Machine-learning estimates, not calculations

compound	symmetry	system	method	result
diamond cubic Si	-	Si monovacancy as a nearest neighbour of the Cr interstitial	estimated HSE06	neutral binding energy 2.87 eV
α-quartz SiO2	-	Ga_Si-Sc_Si pair	surrogate HSE06	binding energy with the Fermi level at the valence band's top 0.88 eV
zinc-blende GaSb	F-43m	carbon on the gallium site next to a missing antimony atom	ML-HSE06	equilibrium binding energy at mid-gap 0.9 eV
beta-Ga2O3	C2/m	substitutional carbon on the gallium sublattice next to calcium replacing a gallium atom	ML-estimated HSE06	stabilization energy of the pair in C_Ga(+1) + Ca_Ga(-1) → C_Ga–Ca_Ga(0) 1.01 eV
4H-SiC	-	nearest-neighbour configuration of the Ag-on-Si substitution and the As_C substitutional defect	ML-HSE06	defect-pair binding energy for Ag_Si(-1) + As_C(+1) → Ag_Si–As_C(0) 0.97 eV
CuAu-I ordered InGaAs2	-	single Cd atom replacing In with Zr at a site normally held by In as its nearest neighbour, an ordered alloy	ML-predicted HSE06	neutral-state association energy 0.9 eV
2H-WS2	P63/mmc	Lu_W-N_S pair	estimated HSE06	reaction energy gain for Lu_W(-1) + N_S(-1) → Lu_W–N_S(-2) -0.25 eV
monoclinic HfO2	P21/c	I-on-O substitution as a nearest neighbour of Ca substituting for Hf	surrogate HSE06	binding energy (attraction positive) for Ca_Hf(-2) + I_O(+1) → Ca_Hf–I_O(-1) 1.16 eV
diamond	-	Cl_C-Si_C pair	ML-HSE06	charge-neutral pair binding energy 0.44 eV
bulk 2H-WSe2	-	vacancy on the W sublattice adjacent to C on the Se sublattice	estimated HSE06	Fermi-level-dependent binding energy at mid-gap 0.72 eV
hafnon, HfSiO4	-	first-neighbour pair formed by substitutional Na on the Si site and the B-on-Si substitution	ML-estimated HSE06	binding energy (positive if they attract) (B_Si(0) + Na_Si(+1) → B_Si–Na_Si(+1)) 1.52 eV
bulk 2H-MoS2	-	one Be atom in place of a host Mo atom and Ba occupying one Mo site side by side	surrogate HSE06	binding energy (positive if they attract) (Ba_Mo(0) + Be_Mo(0) → Ba_Mo–Be_Mo(0)) 2.31 eV
α-Al2O3	R-3c	interstitial O next to interstitial vanadium (V, which isn't a vacancy)	estimated DFT-HSE06	E_b for Oᵢ (q = 0) + vanadiumᵢ (q = +2) -> (Oᵢ-vanadiumᵢ) (q = +2) (energy released on pairing) 0.72 eV
SiGe, ordered as zinc blende (the real alloy is random)	-	nearest-neighbour pair of the Ni interstitial and one Ga atom in place of a host Ge atom	surrogate HSE06	reaction energy gain for Ga_Ge(-1) + Ni_i(+1) + h⁺ → Ga_Ge–Ni_i(+1) 0.64 eV
w-AlN	-	Ca on Al's site next to W on Al's site	ML-estimated HSE06	binding energy (positive if they attract) (between neutral defects) 3.59 eV
fluorite CaF2	-	nearest-neighbor pair of a Sr_Ca substitution and an In atom occupying a Ca site	surrogate HSE06	binding energy (positive if they attract) (between neutral defects) 0.1 eV
zinc-blende BN	-	Ge on B's site next to interstitial Cu	surrogate HSE06	complex binding energy with E_F at the valence band's top -1.46 eV
c-In2O3	-	W at a site normally held by In with a single Br atom replacing O as its nearest neighbour	ML-estimated HSE06	complex binding energy with E_F at mid-gap -1.22 eV
rutile SnO2	-	antimony on the tin site beside substitutional carbon on the oxygen sublattice	ML-HSE06	binding energy when E_F lies at the conduction band's bottom 0.91 eV
monoclinic ZrO2	-	F atom at an interstitial site beside W substituting for Zr	surrogate HSE06	binding energy in the neutral charge state 2.6 eV
alpha-GaN	-	Ge-on-Ga substitution as a nearest neighbour of a single Ca atom replacing Ga	estimated HSE06	complex binding energy with E_F at the conduction band's bottom 0.56 eV
ZrSiO4	I41/amd	1NN complex of a vacant O site with the Hf_Zr substitutional defect	estimated HSE06	fixed-charge binding energy (q = -2) 0.4 eV
rhombohedral LaAlO3	-	nearest-neighbor pair of a Hf_Al substitution and a copper atom occupying an aluminum site	estimated HSE06	binding energy (positive if they attract) (Cu_Al(-1) + Hf_Al(+1) → Cu_Al–Hf_Al(0)) 0.3 eV
HfZrO4	Pc	nearest-neighbour configuration of a single N atom replacing O and a single Y atom replacing Zr, an ordered alloy	ML-estimated HSE06	energy lowering upon pairing, N_O(+1) + Y_Zr(-1) → N_O–Y_Zr(0) 0.23 eV